This document contains no calculations or measurements, only machine-learned estimates of what each named method would give. Some random noise has been added.

For the Al(111)/C49-type HfSi2(111) interface after the addition of a sheet density of 8.8e14 O atoms per cm² (remark: this method has passed no lab check, and failed one on pairs that react), we find the ML-estimated r2SCAN+rVV10 work of separation (relaxed, with the impurity staying on whichever surface gives the lower energy) to be 1.3 J/m2.
For the relaxed adhesion energy (work per area to split the interface, minimized over which surface keeps the impurity) of an interface holding an amount of Zr equivalent to 0.42 ML between Cr(110) and rock salt-type TiN(110) (remark: not checked against measurements), ML-estimated r2SCAN yields 3.20 J/m2.
The table lists the ML-estimated r2SCAN impurity-modified work of separation for HfO2(111) (baddeleyite structure) covered first with 1.2e15 Mn atoms per square centimetre and then with Cu(111) (remark: not checked against measurements) as 2.0 J/m².
Question: For Pd(001) on RuO2(110) (rutile structure) with 7.1 atoms of H per square nanometre where the two meet (remark: not checked against measurements), what is the work of separation (relaxed separated slabs minus the joined interface, per unit area, with the impurity on its preferred side) in ML-estimated r2SCAN? Answer: 1.16 J/m².
The ML-estimated r2SCAN+rVV10 result for the impurity-modified work of separation of the Hf(0001)/Hf-ended aluminium diboride-type HfB2(0001) interface with 0.57 ML of N (remark: this method has passed no lab check, and failed one on pairs that react) is 4.8 J/m2.
The ML-estimated r2SCAN functional places the relaxed work of adhesion for the AgMg(110)/GaN(10-10) (wurtzite structure) interface with S at 0.67 monolayer coverage (remark: not checked against measurements) at about 0.54 J/m².
The ML-estimated r2SCAN interfacial work of separation (both surfaces relaxed, impurity retained by the one that binds it more strongly) for the interface between Al(001) and Mo2C(110) (ζ-Fe2N structure) containing 2.5e14 atoms/cm² of Si (remark: not checked against measurements) is 2.7 J/m².
Our ML-estimated r2SCAN+rVV10 estimate of the relaxed work of separation (impurity left on the energetically preferred surface) for an overlayer of Al(001) on HfSi2(111) (C49 structure) with C at a dose of 5.3e14 cm^-2 at the buried interface (remark: this method has passed no lab check, and failed one on pairs that react) is about 1.79 J/m2.
The ML-estimated r2SCAN+rVV10 functional places the relaxed adhesion energy (work per area to split the interface, minimized over which surface keeps the impurity) for the TiN(001)/baddeleyite-type HfO2(111) stack with a sheet density of 8.2e14 Zr atoms per cm² between the layers (remark: this method failed a lab check: a work of adhesion's change between two substrates) at 1.83 J/m².
